Machine-learning estimates, not calculations

Calculations on hafnium(0001) on an osmium dioxide (110) substrate with ML-r2SCAN+rVV10 (remark: this method has passed no lab check, and failed one on pairs that react) yield an interfacial cleavage energy of 5.16 J/m². Calculations on Pnma Nb2C(100) on P-3m1 MgBe2N2(0001) with ML-r2SCAN+rVV10 (remark: this method failed a lab check: work of separation) yield a work of separation (WoS) of 1.83 J/m². Calculations on a film of pentatitanium trisilicide (10-10) (P63/mcm) on Ti2GaN(0001) (P63/mmc) with ML-r2SCAN+rVV10 yield a work of separation (WoS) of 4.67 J/m². With ML-r2SCAN+rVV10, we obtain for a film of CoGa(110) (Pm-3m) on NdRhO3(001) (Pnma) (remark: this method failed a lab check: work of separation) a work of separation (WoS) of 2.28 J/m². With ML-r2SCAN+rVV10, we obtain for a film of ruthenium diboride (110) (Pmmn) on copper gallium diselenide (110) (I-42d) (remark: this method failed a lab check: work of separation) a work of separation (WoS) of 1.61 J/m². With ML-r2SCAN+rVV10, we obtain for a film of tungsten(100) (Pm-3n) on indium monotelluride (100) (Fm-3m) a work of separation (WoS) of 2.33 J/m². Calculations on Fd-3m YIr2(111) on I4/mmm SrGa4(112) with ML-r2SCAN+rVV10 yield a work of separation (WoS) of 2.9 J/m². With ML-r2SCAN+rVV10, we obtain for I4/m Ti5Te4(110) on P-3m1 TiS2(0001) (remark: this method failed a lab check: work of separation) a work of separation (WoS) of 0.72 J/m². With ML-r2SCAN+rVV10, we obtain for P6/mmm TaB2(0001) on Fm-3m TaN(100) a work of separation (WoS) of 4.02 J/m². Calculations on calcium(001) on an aluminum nitride (10−10) substrate with ML-r2SCAN+rVV10 (remark: this method failed its lab check) yield an interfacial cleavage energy of 1.74 J/m². With ML-r2SCAN+rVV10, we obtain for a film of copper(111) (Fm-3m) on lead(111) (Fm-3m) a work of separation (WoS) of 1.94 J/m². With ML-r2SCAN+rVV10, we obtain for a film of tantalum diarsenide (20-1) (C2/m) on niobium digermanide (10-10) (P6222) a work of separation (WoS) of 2.25 J/m². With ML-r2SCAN+rVV10, we obtain for P6/mmm ThNi2(10-11) on Pm-3m LaMg(100) a work of separation (WoS) of 2.22 J/m². Calculations on Pm-3m TbZn(100) on R-3m Bi(01-12) with ML-r2SCAN+rVV10 yield a work of separation (WoS) of 2.05 J/m². Calculations on a film of LaCd(111) (Pm-3m) on La10Si8O3(10-10) (P6/mmm) with ML-r2SCAN+rVV10 yield a work of separation (WoS) of 1.76 J/m². With ML-r2SCAN+rVV10, we obtain for a film of diplatinum silicide (100) (I4/mmm) on niobium(100) (Im-3m) a work of separation (WoS) of 4.2 J/m². Calculations on a film of SrPd5(0001) (P6/mmm) on boron subarsenide (0001) (R-3m) with ML-r2SCAN+rVV10 (remark: this method failed a lab check: work of separation) yield a work of separation (WoS) of 3.83 J/m². With ML-r2SCAN+rVV10, we obtain for a film of ScRh3(111) (Pm-3m) on dysprosium dihydride (111) (Fm-3m) a work of separation (WoS) of 2.64 J/m². Calculations on P63/mmc Hf(0001) on P63mc ZnO(0001)A with ML-r2SCAN+rVV10 (remark: this method failed a lab check: work of separation) yield a work of separation (WoS) of 5.4 J/m². With ML-r2SCAN+rVV10, we obtain for a film of molybdenum ditelluride (001) (P21/m) on scandium chloride (0001) (R-3) (remark: this method failed a lab check: work of separation) a work of separation (WoS) of 0.21 J/m². With ML-r2SCAN+rVV10, we obtain for a film of dicobalt silicide (100) (Pnma) on BaMoO3(100) (Pm-3m) a work of separation (WoS) of 3.08 J/m². With ML-r2SCAN+rVV10, we obtain for Cr(110) on Mo-ended Mo3Si(110) (A15 structure) (remark: this method has passed no lab check, and failed one on pairs that react) an interfacial cleavage energy of 4.49 J/m². Calculations on a film of hafnium(10-10) (P63/mmc) on Ba4Ta2O9(0001) (P63/m) with ML-r2SCAN+rVV10 (remark: this method failed a lab check: work of separation) yield a work of separation (WoS) of 1.16 J/m². Calculations on a film of tantalum digermanide (10-10) (P6222) on nickel monosilicide (011) (Pnma) with ML-r2SCAN+rVV10 yield a work of separation (WoS) of 3.31 J/m².